{"compound": "Ba₂CoGeS₄", "space_group": "I-42m", "system": "(1 1 0) surface plane, from the bulk band edges", "method": "ML-r²SCAN", "ionisation energy [eV]": 3.3}
{"compound": "Ca₃AlP₃ (calcium aluminum phosphide)", "space_group": "Pnma", "system": "(0 0 1) surface plane, from the bulk band edges", "method": "ML-r²SCAN", "ionisation energy [eV]": 2.6}